Estimated by a model fitted to DFT

ML-predicted HSE06 gives Zn at a site normally held by Ga and P substituting for Sb side by side in zinc-blende GaSb (F-43m) a binding energy at E_F = the valence band's top of 0.11 eV.

ML-predicted HSE06 gives Y on C moving with a neighbouring V_C carrying total charge +3 in 3C-SiC a migration barrier of 4.98 eV.